# Properties predicted by machine learning for possibly hypothetical materials

compound	space group	case	theory	remark	result
Na₂MgP₂O₇	Imma, #74	-	ML-r2SCAN	-	electronic permittivity 2.38
40SiO₂-36SrO-24MgO glass (mol%)	-	-	ML-r2SCAN	a learned potential made the glass	formation energy -3.10 eV/atom
CsNa₂AuO₂	Pmna, #53	-	ML-r2SCAN	-	hole mass 6.9 m_e
IrPtGe₂ (110)	Pmn2₁, #31	-	ML-r2SCAN	-	surface energy 1.51 J/m²
In4As3P	Pmm2	Mg on In's site	ML-r2SCAN+rVV10 with HSE06 band edges	further charges may be stable	transition level above valence band (0/-1) 0.02 eV
elemental manganese (Mn)	P4₁32, #213	silicon dissolved at low concentration	ML-r2SCAN	-	heat of solution from its element -0.84 eV
strontium gallate (SrGa₂O₄)	P2₁/c, #14	-	ML-r2SCANh	-	static dielectric constant 10.4
Sc2Pt on SiGe(001)	-	-	ML-r2SCAN with HSE06 band edges	this method failed a lab check	electron barrier 0.30 eV
TlVTeO₆	P312, #149	-	ML-HSE06	-	estimated band gap 1.73 eV
B2 strontium monosulfide (321)	-	from the bulk band edges	ML-r2SCAN+rVV10	-	ionization energy 4.10 eV
face-centered cubic elemental potassium	-	potassium hopping between interstitial positions, path: the easiest	ML-HSE06 on a learned potential's paths	-	migration barrier 0.06 eV
NaPa₂UO₈	F222, #22	-	ML-HSE06	-	estimated band gap 2.85 eV
amorphous Zr50Ge32Ta18 oxide	-	-	ML-r2SCAN with HSE06's shift	a learned potential made the glass; this method failed a lab check	estimated Tauc gap 5.05 eV
BaMn₂BiF₃ (112̄3)	P3₁21, #152	-	ML-r2SCAN	-	surface energy 0.45 J/m²
niobium disulfide/monolayer tungsten disulfide	-	-	ML-r2SCAN+rVV10 with HSE06 band edges	this method failed a lab check	electron barrier 1.98 eV
LaGaSe₂	Cm, #8	-	ML-HSE06	-	estimated band gap 0.92 eV
Sb₂PtPb₆O₁₄	Pnnm, #58	-	ML-r2SCAN, quasi-harmonic to first order	-	mean linear thermal expansion at 300 K by r2SCAN 8.1 10⁻⁶/K
TbFe2Al	P-3m1	(0001) surface	ML-r2SCAN	-	work function 2.92 eV
a-LaLuO₃ gate dielectric on monolayer molybdenum disulfide	-	-	ML-r2SCAN with hybrid band edges	a learned potential made the glass; this method failed a lab check	electron barrier 3.63 eV
Mg₂La/AlGaAs₂(001) stack	-	-	ML-r2SCAN with HSE06 band edges	this method failed a lab check	electron barrier 0.55 eV
ErSi on β-Ga2O3(001)	-	-	ML-r2SCAN	-	interface energy -3.49 J/m²
Rb₂NpW₃Po₁₂	R3̄m, #166	-	ML-r2SCAN	-	plasma frequency 1.30 eV
β-AlIn₀.₂₅Ga₀.₇₅O₃–β-Al₁.₂₅In₀.₅Ga₀.₂₅O₃ heterointerface, coherently strained to (001)-oriented β-Ga₂O₃	-	-	an ML model of a dielectric-dependent hybrid with spin–orbit coupling	this method failed a lab check	electron barrier from the first layer into the second -0.09 eV
64SiO₂-31CaO-5ZrO₂ glass (mol%)	-	-	ML-r2SCAN with HSE06's shift	a learned potential made the glass; this method failed a lab check	estimated Tauc gap 6.05 eV
LaSn₅	P4/mmm, #123	La/Sn site exchange, charge: 0	ML-r2SCAN	-	energy to exchange two nearby atoms 1.07 eV
silicon disulfide (110)/6H silicon carbide (101̄0) interface	-	-	ML-r2SCAN+rVV10 with HSE06 band edges	-	valence offset (film less substrate) -1.10 eV
hafnium nitride (100)/nickel carbide (011̄2) interface	-	-	ML-r2SCAN+rVV10	this method failed a lab check	work of separation 3.61 J/m²
35.1Al₂O₃-48.6SiO₂-16.2TiO₂ glass (mol%)	-	-	ML-r2SCAN	a learned potential made the glass	formation energy -3.04 eV/atom
MgSiO2(CO3)	P1	(10-1) surface, from the bulk band edges	ML-r2SCAN	-	ionization energy 7.86 eV
amorphous SiO2/HfO2 with an oxide layer of 50% Y and 50% U	-	-	ML-r2SCAN	a learned potential made the glass; this method failed a lab check; the HfO2 is largely crystalline	threshold shift -0.207 V
palladium diantimonide (100) contact on KPrO₂(0001)	-	-	ML-r2SCAN+rVV10 with HSE06 band edges	this method failed a lab check; 4f levels left out	electron barrier 4.29 eV
Li₂MgSiTe₃S	Cm, #8	for T = 300 K	ML-r2SCAN	-	isotopically pure lattice thermal conductivity 4.1 W/(m K)